At the ML-r²SCAN level, K3Sr2PO6 [C2/m, no. 12] shows a shear modulus of 35 GPa.

According to ML-r²SCAN+rVV10, the ZrSiTe–1L-WSSe (Se side down) interface has a unrelaxed work of separation of 0.3 J/m².